# Predictions of a model fitted to DFT

When the O_As defect in diarsenic triselenide (C2/m) (at the defect's most favorable μ limit) is calculated with ML-r2SCAN+rVV10 with HSE06 band edges (remark: further charges may be stable), the formation energy at the VBM for charge state -1 is 1.65 eV.